Surrogate-model predictions

formula & theory & work of separation [J/m²] \\
\hline
Pa-3 PdAs2(111) on P6/mmm YCu5(0001) & estimated r2SCAN+rVV10 & 2.7 \\